Calculated results with some random noise added

[approximate HSE06] HfO2 in Pca21, complex of a Sr_Hf substitution and an O vacancy: E(0/-1) − E_VBM = 4.47 eV
[approximate HSE06] alpha-Al2O3, O vacancy as a nearest neighbour of the Mg-on-Al substitution: 0/-1 ionization level above the VBM = 4.34 eV